Rough figures, taken from calculations and perturbed at random.

Evaluating the E$_{c}$(In$_{0.6875}$Ga$_{0.3125}$As$_{0.4375}$Sb$_{0.5625}$) - E$_{c}$(In$_{0.25}$Al$_{0.375}$Ga$_{0.375}$Sb) for the In$_{0.25}$Al$_{0.375}$Ga$_{0.375}$Sb–In$_{0.6875}$Ga$_{0.3125}$As$_{0.4375}$Sb$_{0.5625}$ heterointerface, coherently strained to (001)-oriented GaSb with approximate HSE06 with spin–orbit coupling gives -0.9 eV.
Method: approximate HSE06 hybrid DFT; property: metastable (-2/-1) CTL below the CBM; structure: a complex of Y on the Zr site and an O vacancy ($\mathrm{Y_{Zr}}$–$\mathrm{V_{O}}$) in ordered Hf$_{0.5}$Zr$_{0.5}$O$_{2}$ (#7, ordered alloy); value: about -0.29 eV.
Modelling sample 2 of the contact of amorphous Ti$_{0.33}$Si$_{0.67}$ on silicon with Si replaced by In at plane 3, site 4 (4 Si neighbours) with approximate r²SCAN (VASP, unrelaxed, k points: 2, spin orbit: False), one finds that the electron barrier height shift is 0.5 eV.
This section concerns a complex of Cl on the Te site and N on the Te site ($\mathrm{Cl_{Te}}$–$\mathrm{N_{Te}}$) in zinc telluride, whose pair binding energy for neutral defects (positive = bound) in approximate HSE06 hybrid DFT is 2.5 eV.
Based on approximate r²SCAN+rVV10, the work of separation per unit area for F-43m GaP(110) on F-43m GaN(110) is estimated at about 2.0 J/m^2.
Method: approximate r2SCAN meta-GGA; property: E$_{seg}$ (relative to bulk GaN); structure: Cl_i at the Al$_{0.25}$Ga$_{0.75}$N/GaN(0001) heterointerface (2.85×10¹⁴ atoms/cm²) (remark: a nearly equal site gives another shift); value: -0.1 eV.
What does approximate HSE06 with spin–orbit coupling give for the E$_{c}$(In$_{0.8125}$Ga$_{0.1875}$As$_{0.0625}$P$_{0.9375}$) - E$_{c}$(In$_{0.6875}$Ga$_{0.3125}$As) of the In$_{x}$Ga$_{1-x}$As (x = 0.6875)–In$_{0.8125}$Ga$_{0.1875}$As$_{0.0625}$P$_{0.9375}$ heterointerface, coherently strained to (001)-oriented InP? 0.44 eV.
